Machine-learning estimates, not calculations

| crystal | space group | system | theory | result |
|---|---|---|---|---|
| cubic Sc2O3 | Ia-3 | Ti_Sc substitutional defect adjacent to interstitial Sc | ML-estimated HSE06 | E_B (neutral) 1.68 eV |
| monoclinic HfO2 | - | La_Hf-V_Hf complex | ML-estimated HSE06 | binding energy when E_F lies at mid-gap -0.21 eV |
| β-Ga2O3 | - | complex of the Si_Ga substitutional defect and one Cu atom in an interstitial position at nearest-neighbour separation | ML-HSE06 | energy gain upon Si_Ga(+1) + Cu_i(-1) → Si_Ga–Cu_i(0) 0.66 eV |
| alpha-quartz SiO2 | - | Li_Si-N_i complex | ML-HSE06 | binding energy (positive if they attract) (between neutral defects) 4.76 eV |